Estimates, from a fitted model

For each compound: ML-estimated effective mass of electrons [m₀]; ML-estimated enthalpy of formation ΔH_f [eV/atom]; ML-estimated volume per atom [Å³]; ML-estimated total thermal conductivity [W/(m K)]
Rb5SnP3: 0.274 -0.51 35.0 0.80
CsH2Br3: 0.388 -1.05 30.1 0.70
Al2Fe2.83Co0.17Si3: 2.23 -0.39 12.46 6.5
Sr0.99La0.01SnO3 (space group Pnma): 0.392 -2.61 13.11 4.00
Fe0.105Ba0.045Bi2Se3: 0.294 -0.34 28.2 0.74
Sr0.07TePb0.93: 0.065 -0.44 33.5 1.50
I2O7: 0.74 -0.14 14.39 5.6
NbSn3Br17: 1.40 -0.79 35.0 0.57